Machine-learning estimates, not calculations

Formula, Method, Remark, Work of interfacial separation per unit area [J/m2]
Pb(111)/La2SiO5(−101) stack, ML-estimated r2SCAN+rVV10, this method failed a lab check: a work of adhesion's change between two substrates, 0.48